Machine-learning estimates for known or invented materials:

When amorphous 42.3Al₂O₃·20.3Y₂O₃·37.4SiO₂ is calculated with an ML model of a learned potential, the mass density ρm is 3.40 g/cm3.

We ran ML-r2SCAN+rVV10 on WHfO₅ (space group #15) and found that its predicted bandgap energy is 3.02 eV.

We ran ML-r2SCAN+rVV10 with HSE06 band edges on the La_Ag defect in In₂AgAsS₂ (space group #119) (remark: further charges may be stable) and found that its charge-state transition level (0/+1) referenced to the VBM is 0.77 eV.

When Sc5Pb3Sb (space group P63/mcm) is calculated with ML-r2SCAN, the bulk modulus K is 72 GPa.

When ScLiS₂ (space group #59) is calculated with ML-r2SCAN+rVV10 (remark: without LO-TO splitting), the top zone-centre optical mode is 375 1/cm.

When CuTeBrCl₄ (space group #5) is calculated with ML-r2SCAN+U, the formation energy from the elements is -0.64 eV/atom.

We ran ML-r2SCAN+rVV10 on amorphous Ge₃₄Te₂₈Se₃₈ (remark: a learned potential made the glass) and found that its per-atom formation energy is -0.08 eV/atom.

When a (112̄0)-oriented surface of ZrSc₃N (space group #160) is calculated with ML-r2SCAN, the work function Φ is 3.16 eV.

When Cu₆SrBa₂Sb₄As₂ (space group #25) is calculated with ML-r2SCAN, the electrical resistivity at 300 K is 38.1 μΩ-cm.

When a (111)-oriented surface of CuZrMg₂ (space group #123) is calculated with ML-RPBE, the RPBE adsorption energy of CH₃ is 0.27 eV.

When the (310) surface of Mo (space group Pm-3n) is calculated with ML-r2SCAN, the work function Φ is 4.30 eV.

We ran ML-HSE06 on the H_S defect in CuSCN (space group #160) (remark: further charges may be stable) and found that its charge-state transition level (-1/0) referenced to the VBM is 1.02 eV.

We ran ML-r2SCAN on NiPt₃Ba₄ (space group #25) and found that its bulk modulus K is 39.4 GPa.

When a-HfO₂ with a crystalline Zr₃MoN₄ overlayer is calculated with ML-r2SCAN (remark: a learned potential made the glass; this method failed a lab check), the Φm,eff is 3.48 eV.

We ran ML-r2SCAN on Pt₄Ru₅₂Re₉Ti₆Ca (space group #6) and found that its formation energy from the elements is -0.17 eV/atom.

When the neutral V_O defect in TaAlBe₈Pb₂O₁₄ (space group #26) (O-rich chemical potentials) is calculated with ML-r2SCAN, the defect formation enthalpy ΔHf is 6.50 eV.

When a (010)-oriented surface of PbAs₂O₆ (space group #15) (from the bulk band edges) is calculated with ML-HSE06, the ionization potential (IP) is 8.25 eV.

When a film of hexagonal yttrium disilicide (112̄0) on cubic boron nitride (110) is calculated with ML-r2SCAN+rVV10 (remark: this method failed a lab check), the work of separation is 0.76 J/m².

When the Hf_W defect in WS₂ (space group #160) (in the growth regime where the defect forms most readily) is calculated with ML-r2SCAN+rVV10 with HSE06 band edges (remark: further charges may be stable), the defect formation energy with EF halfway between the VBM and CBM is 0.83 eV.

We ran ML-r2SCAN on CrScN₂ (space group #166) and found that its formation energy from the elements is -1.54 eV/atom.

When the Pb₂As₂Se₅ bilayer is calculated with ML-r2SCAN+rVV10 (remark: this method failed a lab check), the work of separation is 0.324 J/m².

We ran ML-r2SCAN with HSE06 band edges on ZrOs on O-terminated diamond(110) (remark: this method failed a lab check) and found that its Ec − EF at the interface is 3.57 eV.

We ran ML-r2SCAN with HSE06's shift on amorphous 76.4SiO₂·12.4Al₂O₃·11.2HfO₂ (remark: a learned potential made the glass; this method failed a lab check) and found that its predicted Tauc optical gap is 6.39 eV.

We ran ML-r2SCAN+rVV10 on the (112) surface of CuMoO4 (space group I-4) and found that its ionization potential (IP) is 7.79 eV.